At the ML-r²SCAN level, Ti2IrPt [Fm-3m] shows an absorption cross section per particle volume (C_abs/V) for a small sphere immersed in water, 400 to 700 nm of 12.7 μm²/μm³.
At the ML-r²SCAN level, VCo2IrC [P4/mmm] shows an absorption cross section per particle volume (C_abs/V) for a small sphere immersed in water, 400 to 700 nm of 10.1 μm²/μm³.
At the ML-r²SCAN level, NiIrSi [P4/nmm] shows an absorption cross section per particle volume (C_abs/V) for a small sphere immersed in water, 400 to 700 nm of 13.3 μm²/μm³.
At the ML-r²SCAN level, Al2HfPd2 [Cmmm] shows an absorption cross section per particle volume (C_abs/V) for a small sphere immersed in water, 400 to 700 nm of 19.9 μm²/μm³.